Properties predicted by machine learning for materials that may not exist (not first-principles results).

crystal & space group & case & theory & remark & result \\
\hline
Co$_8$Ge$_9$Te$_7$ & P1, triclinic & (1 -1 1) slab & ML-r2SCAN meta-GGA & - & E$_{surf}$ 0.9 J m⁻² \\
F-43m CdTe(110) on R-3m SmSI(0001) & - & - & ML-r2SCAN+rVV10 with HSE06 band edges & 4f levels left out & VBM of CdTe relative to SmSI 1.2 eV \\
TiSiO$_4$ (titanium orthosilicate) & F-43m, cubic & (1 0 0) slab, from the bulk band edges & ML-r2SCAN meta-GGA & - & valence band maximum below the vacuum level 8.0 eV \\
MnCu$_4$O$_2$ & R-3, rhombohedral & - & ML-r2SCAN meta-GGA & without LO-TO splitting & maximum zone-center phonon frequency (no LO-TO splitting) 555 cm^-1 \\
Pd (palladium) & Fm-3m, cubic & Hf in dilute solid solution & ML-r2SCAN meta-GGA & - & E$_{sol}$ relative to the pure solute element -3.8 eV \\
F-43m BN(110) on C2/m In2Si2O7(110) & - & - & ML-r2SCAN+rVV10 with HSE06 band edges & - & VBM of BN relative to In$_2$Si$_2$O$_7$ 1.9 eV \\
Ti$_4$Nb$_2$V$_2$Ir$_3$Rh & Pnma, orthorhombic & - & ML-r2SCAN meta-GGA & - & predicted band-gap energy 0.0 eV \\
amorphous Ga2Hf2Se7 on GaN & - & - & ML-r2SCAN with hybrid band edges & a learned potential made the glass; this method failed a lab check & CBO (Ga$_2$Hf$_2$Se$_7$ relative to GaN) 1.0 eV \\
a-Ga$_5$Ge$_{11}$Se$_{84}$ & - & - & ML-r2SCAN+D3 & a learned potential made the glass & predicted E$_g$ excluding tail states 1.6 eV \\
Ca$_3$Zn$_8$In & R3m, rhombohedral & - & ML-r2SCAN meta-GGA & - & predicted band-gap energy 0.0 eV \\
a-Sc$_{0.45}$Si$_{0.43}$Al$_{0.12}$O$_{1.715}$ & - & - & ML-HSE06 hybrid DFT & a learned potential made the glass & predicted E$_g$ (with band tails) 5.5 eV \\
La3SmSc4O12 & Pm & - & ML-r2SCAN+U, with HSE06's ε∞ & - & static ε$_r$ 27 \\
a-SiO$_2$/(Ta,La)O$_x$/a-HfO$_2$ (Ta:La = 75:25 in the interlayer) & - & - & ML-r2SCAN meta-GGA & a learned potential made the glass; this method failed a lab check; the HfO2 is largely crystalline & gate threshold voltage shift -0.26 V \\
a-Ga$_7$S$_{77}$Si$_8$Te$_8$ & - & - & ML-r2SCAN+D3 & a learned potential made the glass & ΔE$_f$ -0.2 eV atom⁻¹ \\
Sr2RuN2 & I4/mmm & (001) surface & ML-r2SCAN meta-GGA & - & vacuum work function 1.7 eV \\
Lu$_2$ZnSe$_4$ & Pnma, orthorhombic & (1 0 0) slab & ML-r2SCAN+rVV10 & - & E$_{surf}$ 0.7 J m⁻² \\
Sc$_2$Ge$_5$ & R-3m, rhombohedral & - & ML-r2SCAN, from the Fermi surface & - & average plasma frequency ω$_p$ 5.1 eV \\
BeSi$_2$Sb$_2$ & Cmc2$_1$, orthorhombic & (1 0 1) slab & ML-r2SCAN+rVV10 & - & E$_{surf}$ 0.8 J m⁻² \\
Nb$_2$Co$_4$SiP & P4/mmm, tetragonal & - & ML-r2SCAN meta-GGA & - & compression modulus 236 GPa \\
NbGe2 & P6222 & neutral Nb vacancy, Nb-rich & ML-r2SCAN meta-GGA & - & formation enthalpy 2.8 eV \\
a-Sb$_8$Se$_{83}$Sn$_9$ & - & - & ML-r2SCAN+rVV10 & a learned potential made the glass & mass density ρ$_m$ 4.6 g/cm^3 \\
Pt3Co on amorphous Al2O3 with 7 O/nm² between them & - & - & ML-r2SCAN meta-GGA & a learned potential made the glass & unrelaxed W$_{sep}$ 1.7 J m⁻² \\
3C-silver & - & Pd in dilute solid solution & ML-r2SCAN meta-GGA & - & E$_{sol}$ relative to the pure solute element -0.2 eV \\
Ti$_6$MoRu$_5$ & P3$_1$, trigonal & - & ML-r2SCAN meta-GGA & - & elastic shear modulus 105 GPa \\